ML estimates for real and hypothetical materials.

Formula	Symmetry	System	Method	Remark	Result
Sr2SnB2Se4S2	#4	-	ML-r2SCAN	-	static permittivity 14
RhPt6Ag	#12	-	ML-r2SCAN	-	plasma frequency 4.6 eV
GdSi2 on ZnO(000-1)	-	-	ML-r²SCAN with HSE06 band edges	this method failed a lab check; 4f levels left out	electron barrier 0.0 eV
Ti(SeO3)2	#19	-	ML-HSE06	-	estimated band gap 4.1 eV
ScTa2Se2S2	Imm2	neutral S vacancy, S-rich	ML-r2SCAN	-	defect formation energy 4.2 eV
K2NaP3O9	#146	(11-20) surface plane	ML-r2SCAN	-	surface energy 0.3 J/m2
As22H28Cl6O9	R3m	-	ML-r²SCAN+rVV10	-	mean electron mass 2.5 m_e
Rh2Sn/silicon (100)	-	-	ML-r2SCAN	-	interface energy -0.8 J/m²
Ag2ZrSe2Te	#12	-	ML-r2SCAN	-	mean electron mass 1.1 m_e
ZrC7	Cmmm	-	ML-r2SCAN	-	energy of formation 0.0 eV/atom
Rb3WO3F3	#146	F vacancy	ML-r²SCAN with HSE06 band edges	further charges may be stable	transition level above valence band (0/-1) 5.8 eV
HoMnV2Cu4Ni9	C2/m	-	ML-r2SCAN	-	plasma frequency 2.3 eV
In0.75Al0.25P/In0.5Al0.0625Ga0.4375Sb on InP(001)	-	-	ML-HSE06 with spin–orbit coupling	this method failed a lab check	hole barrier from the first layer into the second -1.5 eV
double-layer ZrGeTe4	-	-	ML-r²SCAN+rVV10	this method failed a lab check	work of separation 0.35 J/m²
Li2PdF4	P21/c	(100) surface, from the bulk band edges	ML-HSE06	-	ionization energy 6.9 eV
Ca2MgTi3W3O18	#14	-	ML-r2SCAN	-	hole mass 6 m_e
hexagonal molybdenum disulfide (0001)/PrAlS3 (001) (Pnma)	-	-	ML-r²SCAN+rVV10	this method failed a lab check	work of separation 0.3 J/m²
NaIn2Si3Pt2	#22	-	ML-r2SCAN	-	estimated band gap 0.0 eV
Ag2YSbS4	#5	-	ML-r²SCAN+rVV10	-	estimated band gap 0.8 eV
Zr9Ga3C4N2	#26	Ga_Zr–Zr_Ga double antisite, charge: 0	ML-r2SCAN	-	energy to exchange two nearby atoms 4.3 eV
crystalline Cr3Be deposited on a-ZrO2, with 7 O/nm² at the interface	-	-	ML-r2SCAN	a learned potential made the glass; this method failed a lab check	effective work function 4.4 eV
tetragonal lanthanum copper oxysulfide (102)/orthorhombic titanium monoboride (001)	-	-	ML-r²SCAN+rVV10	this method failed a lab check	work of separation 2.5 J/m²
TlInO3	#185	-	ML-GW (G0W0@r²SCAN)	-	estimated band gap 1.4 eV
cubic titanium cobalt antimonide (110) on a monoclinic zinc tungstate (110) substrate	-	-	ML-r²SCAN+rVV10 with HSE06 band edges	-	valence offset (film less substrate) 3.2 eV
Ba7Ta6O21	#186	-	ML-HSE06	-	estimated band gap 0.7 eV
ScPd2Ga/4H-SiC (0001)	-	-	ML-r2SCAN	-	interface energy 1.5 J/m²
ScTl4Ga9SiO23	#12	-	ML-PBE0	-	estimated band gap 3.4 eV
GaAs0.6875P0.3125/Si on GaAs0.34P0.66(110)	-	-	ML-HSE06 with spin–orbit coupling	this method failed a lab check	hole barrier from the first layer into the second 0.2 eV
rhodium (001)/Sr-ended strontium stannate (010) stack	-	-	ML-r²SCAN+rVV10 with HSE06 band edges	-	electron barrier 0.6 eV
Se	#60	vacancy	ML-DD-RSH-CAM	further charges may be stable	transition level above valence band (0/-1) 1.0 eV
Pb0.5Ba0.5SnO3/LaSc0.5Al0.5O3 heterostructure on a (001) PbSnO3 substrate	-	-	an ML model of a dielectric-dependent hybrid with spin–orbit coupling	this method failed a lab check	hole barrier from the first layer into the second 0.0 eV
calcium (001)/vanadium monoboride (111) stack	-	-	ML-r²SCAN+rVV10	this method failed a lab check	work of separation 2.1 J/m²